- bilayer CrSiTe3: ML-r2SCAN+rVV10 (remark: this method failed a lab check) interfacial work of separation 0.274 J m-2
- bilayer SbBr3: ML-r2SCAN+rVV10 (remark: this method failed a lab check) interfacial work of separation 0.188 J m-2
- bilayer Bi2SeO6: ML-r2SCAN+rVV10 (remark: this method failed a lab check) interfacial work of separation 0.495 J m-2
- bilayer MgCl2: ML-r2SCAN+rVV10 (remark: this method failed a lab check) interfacial work of separation 0.168 J m-2
- bilayer TaOsTe4: ML-r2SCAN+rVV10 (remark: this method failed a lab check) interfacial work of separation 0.364 J m-2
- bilayer CrSn2N2Se2: ML-r2SCAN+rVV10 (remark: this method failed a lab check) interfacial work of separation 0.334 J m-2
- bilayer BiSbTe3: ML-r2SCAN+rVV10 (remark: this method failed a lab check) interfacial work of separation 0.308 J m-2
- bilayer TaC4O4Br(H2O)2: ML-r2SCAN+rVV10 (remark: this method failed a lab check) interfacial work of separation 0.316 J m-2
- bilayer TaNi2TeSe: ML-r2SCAN+rVV10 (remark: this method failed a lab check) interfacial work of separation 0.366 J m-2
- bilayer InTe: ML-r2SCAN+rVV10 (remark: this method failed a lab check) interfacial work of separation 0.229 J m-2
- bilayer HfTe: ML-r2SCAN+rVV10 (remark: this method failed a lab check) interfacial work of separation 0.505 J m-2
- bilayer CoTe2: ML-r2SCAN+rVV10 (remark: this method failed a lab check) interfacial work of separation 0.786 J m-2
- bilayer ThTe3: ML-r2SCAN+rVV10 (remark: this method failed a lab check) interfacial work of separation 0.294 J m-2
- bilayer NbONi2: ML-r2SCAN+rVV10 (remark: this method failed a lab check) interfacial work of separation 0.425 J m-2
- bilayer HgTe(OH): ML-r2SCAN+rVV10 (remark: this method failed a lab check) interfacial work of separation 0.411 J m-2
- bilayer ScPS4: ML-r2SCAN+rVV10 (remark: this method failed a lab check) interfacial work of separation 0.229 J m-2
- bilayer NaAl(OH)4: ML-r2SCAN+rVV10 (remark: this method failed a lab check) interfacial work of separation 0.504 J m-2
- bilayer Bi3Se4: ML-r2SCAN+rVV10 (remark: this method failed a lab check) interfacial work of separation 0.315 J m-2
- bilayer CoSb2O3Br2: ML-r2SCAN+rVV10 (remark: this method failed a lab check) interfacial work of separation 0.251 J m-2
- bilayer WSe2: ML-r2SCAN+rVV10 (remark: this method failed a lab check) interfacial work of separation 0.350 J m-2
- bilayer YTe2I2: ML-r2SCAN+rVV10 (remark: this method failed a lab check) interfacial work of separation 0.231 J m-2
- bilayer TaFeSe3: ML-r2SCAN+rVV10 (remark: this method failed a lab check) interfacial work of separation 0.315 J m-2
- bilayer Bi2Te2Se: ML-r2SCAN+rVV10 (remark: this method failed a lab check) interfacial work of separation 0.294 J m-2
- bilayer Nb2CuSe4: ML-r2SCAN+rVV10 (remark: this method failed a lab check) interfacial work of separation 0.402 J m-2